Approximate values: calculated results with some random noise added.

Here the valence-band edge of InAs0.0625P0.9375 above that of InAs0.4375P0.5625 for the junction between InAsP (P content 93.75%) and InAsP (P content 56.25%), strained to InP (001) is given by approximate HSE06 with spin–orbit coupling as about -0.2 eV.
Entry for substitutional Al on the Hf site neighboring substitutional Al on the Hf site (Al(Hf)–Al(Hf)) in monoclinic HfO2: approximate PBE0 binding energy of the complex (Al(Hf)′ + Al(Hf)′ -> (Al(Hf)–Al(Hf))′′, positive means attraction) = about 0.0 eV.
For interstitial hydrogen at the interface of Si0.5Ge0.5 grown on (001)-oriented silicon (0.84×10¹⁴ per cm²) (remark: the alloy is an ordered stand-in), the impurity energy at the interface relative to the Si interior at the approximate r²SCAN level of theory is about 0.0 eV.
If you need the valence-band edge of CdPSe3 above that of InOCl for monolayer InOCl stacked on monolayer CdPSe3 (remark: this method failed a lab check: barrier for holes), approximate r2SCAN+rVV10 with HSE06 band edges gives about 2.39 eV.
For reference, the approximate HSE06 with spin–orbit coupling conduction-band edge of InSb above that of Hg0.5Zn0.5Te for the junction between HgZnTe (Hg content 50%) and InSb, strained to MgTe (110) (remark: this method failed a lab check: barrier for electrons) is 0.2 eV.
The approximate r²SCAN result for the Em (3D) of interstitial Mn diffusion in anatase TiO2 (triply positive, unpaired electrons: 4) is about 1.2 eV.
Density functional theory with approximate HSE06 puts the metastable (+/2+) level's depth below the conduction band minimum for C on O's site next to interstitial H in HfZrO4 (Pc, an ordered alloy) at 2.85 eV.
With exchange and correlation described by approximate HSE06, the ΔE_seg (In0.5Ga0.5As bulk → interface) for zinc sitting on gallium or indium sites where the In0.5Ga0.5As layer meets the underlying InP(001) (1.43×10¹⁴ per cm²) is 0.04 eV.
For magnesium sitting on aluminum or gallium sites where the AlAs layer meets the underlying GaAs(001) (1.56×10¹⁴ per cm²), the site-energy difference ΔE (AlAs interior − GaAs interior) at the approximate r²SCAN level of theory is about 0.13 eV.
